Estimates for ideal, clean interfaces

{"compound": "orthorhombic SrSn(010) on top of cubic RhSi(110)", "method": "ML-estimated r2SCAN+rVV10", "ideal work of separation [J/m²]": 1.5}
{"compound": "P63/mmc Ti2AlN(0001) on I-4 ZnGa2S4(100)", "method": "ML-estimated r2SCAN+rVV10", "remark": "this method failed a lab check: work of separation", "ideal work of separation [J/m²]": 2.7}
{"compound": "hexagonal Pd2Si(11-21) on top of trigonal Ta2C(01-11)", "method": "ML-estimated r2SCAN+rVV10", "ideal work of separation [J/m²]": 3.5}
{"compound": "trigonal Ta2N(10-10) on top of monoclinic Pt3Si(11-1)", "method": "ML-estimated r2SCAN+rVV10", "ideal work of separation [J/m²]": 4.1}
{"compound": "hexagonal YSF(0001) on top of cubic SrCl2(110)", "method": "ML-estimated r2SCAN+rVV10", "ideal work of separation [J/m²]": 0.7}
{"compound": "cubic PtIn2(110) on top of cubic Cu(100)", "method": "ML-estimated r2SCAN+rVV10", "ideal work of separation [J/m²]": 2.6}
{"compound": "B-ended ScB2(0001) (aluminium diboride type) covered by AgMg(110)", "method": "ML-estimated r2SCAN+rVV10", "remark": "this method has passed no lab check, and failed one on pairs that react", "ideal work of separation [J/m²]": 3.2}
{"compound": "cubic Al(110) on top of trigonal Er2O2Se(0001)", "method": "ML-estimated r2SCAN+rVV10", "remark": "this method failed a lab check: work of separation", "ideal work of separation [J/m²]": 1.3}
{"compound": "cubic DyH2(111) on top of trigonal AlPO4(0001)", "method": "ML-estimated r2SCAN+rVV10", "remark": "this method failed a lab check: work of separation", "ideal work of separation [J/m²]": 1.5}
{"compound": "B-ended MgB2(10−14) (aluminium diboride type) covered by Pt3Sn(111)", "method": "ML-estimated r2SCAN+rVV10", "remark": "this method has passed no lab check, and failed one on pairs that react", "ideal work of separation [J/m²]": 3}
{"compound": "hexagonal SrAg5(10-10) on top of orthorhombic CaAg(111)", "method": "ML-estimated r2SCAN+rVV10", "ideal work of separation [J/m²]": 1.7}
{"compound": "orthorhombic Al4CO4(010) on top of rhombohedral CuFeO2(01-12)", "method": "ML-estimated r2SCAN+rVV10", "ideal work of separation [J/m²]": 1.2}
{"compound": "Pm-3m FeNi3(111) on Fm-3m Rh2P(111)", "method": "ML-estimated r2SCAN+rVV10", "ideal work of separation [J/m²]": 3}
{"compound": "TiO2(001) (anatase structure) covered by Sc(0001)", "method": "ML-estimated r2SCAN+rVV10", "remark": "this method failed a lab check: a work of adhesion's change between two substrates", "ideal work of separation [J/m²]": 3.1}
{"compound": "monoclinic TiO(001) on top of cubic Mg2GeO4(111)", "method": "ML-estimated r2SCAN+rVV10", "remark": "this method failed a lab check: work of separation", "ideal work of separation [J/m²]": 2.4}
{"compound": "cubic ThTe(100) on top of tetragonal BaHCl(001)", "method": "ML-estimated r2SCAN+rVV10", "remark": "this method failed a lab check: work of separation", "ideal work of separation [J/m²]": 0.5}
{"compound": "I4/mmm TiAl3(112) on P63/mmc PtSn(10-10)", "method": "ML-estimated r2SCAN+rVV10", "ideal work of separation [J/m²]": 2}
{"compound": "Ru(0001) on WSi2(101) (molybdenum disilicide structure)", "method": "ML-estimated r2SCAN+rVV10", "remark": "this method has passed no lab check, and failed one on pairs that react", "ideal work of separation [J/m²]": 4.6}
{"compound": "Li(110) on SnO2(110) (rutile structure)", "method": "ML-estimated r2SCAN+rVV10", "remark": "this method failed a lab check: a work of adhesion's change between two substrates", "ideal work of separation [J/m²]": 2.7}
{"compound": "P42/nmc Nb4O5(100) on I-43d Cu15Si4(110)", "method": "ML-estimated r2SCAN+rVV10", "ideal work of separation [J/m²]": 3.4}
{"compound": "orthorhombic BiNbO4(010) on top of hexagonal InGaO3(0001)", "method": "ML-estimated r2SCAN+rVV10", "ideal work of separation [J/m²]": 1.2}
{"compound": "hexagonal NbGe2(0001) on top of hexagonal AuSn(10-10)", "method": "ML-estimated r2SCAN+rVV10", "ideal work of separation [J/m²]": 1.7}
{"compound": "Pm-3m YPd3(111) on Immm V3B4(001)", "method": "ML-estimated r2SCAN+rVV10", "ideal work of separation [J/m²]": 3.4}
{"compound": "P42/mnm IrO2(100) on P42/mnm MgF2(100)", "method": "ML-estimated r2SCAN+rVV10", "remark": "this method failed a lab check: work of separation", "ideal work of separation [J/m²]": 2.7}
{"compound": "cubic TiRu(111) on top of cubic PdAs2(111)", "method": "ML-estimated r2SCAN+rVV10", "ideal work of separation [J/m²]": 4.3}
{"compound": "hexagonal TiB2(10-12) on top of cubic Cr(110)", "method": "ML-estimated r2SCAN+rVV10", "ideal work of separation [J/m²]": 5.2}
{"compound": "cubic PrPt2(100) on top of cubic Ni3Si(100)", "method": "ML-estimated r2SCAN+rVV10", "ideal work of separation [J/m²]": 3.7}
{"compound": "cubic Ni3Ge(111) on top of orthorhombic SnS(100)", "method": "ML-estimated r2SCAN+rVV10", "remark": "this method failed a lab check: work of separation", "ideal work of separation [J/m²]": 1.3}
{"compound": "I4/mmm ZrAl3(101) on R-3m KPrTe2(0001)", "method": "ML-estimated r2SCAN+rVV10", "remark": "this method failed a lab check: work of separation", "ideal work of separation [J/m²]": 0.4}
{"compound": "orthorhombic CrB(010) on top of hexagonal Ti(10-10)", "method": "ML-estimated r2SCAN+rVV10", "ideal work of separation [J/m²]": 5.6}
{"compound": "cubic HoAs(100) on top of rhombohedral NaTmS2(10-14)", "method": "ML-estimated r2SCAN+rVV10", "remark": "this method failed a lab check: work of separation", "ideal work of separation [J/m²]": 1.4}
{"compound": "V-ended VB2(0001) (aluminium diboride type) covered by Hf(0001)", "method": "ML-estimated r2SCAN+rVV10", "remark": "this method has passed no lab check, and failed one on pairs that react", "ideal work of separation [J/m²]": 4.7}